crystal & functional & remark & valence band lineup (GaP$_{0.5625}$Sb$_{0.4375}$ measured from In$_{0.3125}$Al$_{0.6875}$As) [eV] \\
\hline
GaPSb (Sb fraction 0.4375)/InAlAs (In fraction 0.3125) interface, (001) orientation, at the in-plane lattice constant of InP & ML-HSE06 + spin-orbit coupling & this method failed a lab check & 0.60 \\